Provenance: each value below was estimated by a machine-learned model emulating the named method, and none was calculated or measured. Some random noise has been added.

For Mg(0001) on FeB-type TiB(210) with F impurities at 8.9e14 cm⁻² where the two meet (remark: not checked against measurements), we find the surrogate r2SCAN relaxed film-substrate work of separation to be 1.4 J/m2.
Surrogate r2SCAN puts the work of separation (relaxed, with the impurity staying on whichever surface gives the lower energy) for an overlayer of NiAl(110) on rhombohedral oxyfluoride-type YOF(0001) with 5.0 atoms of F per square nanometre at the buried interface (remark: not checked against measurements) at 0.4 J/m2.
The surrogate r2SCAN data give the impurity-modified work of separation for the Sb(0001)/Hf-ended aluminium diboride-type HfB2(0001) boundary decorated with C at an areal density of 5.9 nm^-2 (remark: not checked against measurements) as about 1.5 J/m2.
For CuAu(101) bonded to Ti-ended aluminium diboride-type TiB2(0001) with O at 2/3 monolayer coverage in between (remark: not checked against measurements), the surrogate r2SCAN work of separation after relaxation is about 0.2 J/m².
According to surrogate r2SCAN, the work of separation (relaxed separated slabs minus the joined interface, per unit area, with the impurity on its preferred side) for the Au(001)/PtCoO2(01-12) (delafossite structure) boundary decorated with 8.1e14 P atoms per square centimetre (remark: not checked against measurements) equals 1.0 J/m2.
The surrogate r2SCAN+rVV10 functional places the relaxed work of separation for In(101) bonded to N-ended TaN(0001) (tungsten carbide structure) with 0.86 ML of O in between (remark: this method has passed no lab check, and failed one on pairs that react) at about 1.8 J/m2.
With surrogate r2SCAN+rVV10, the film-substrate work of separation (including relaxation, with the impurity remaining on the surface where it is more stable) for TiAl(101) on ZrO2(210) (polar orthorhombic hafnia structure) with 7.8e14 atoms/cm² of Mg between them (remark: this method failed a lab check: a work of adhesion's change between two substrates) is 1.6 J/m2.
With the surrogate r2SCAN functional, the relaxed interfacial work of separation for Ag(111) on tetragonal zirconia-type ZrO2(001) with an amount of F equivalent to 0.17 ML trapped beneath the film (remark: not checked against measurements) works out to 1.0 J/m².
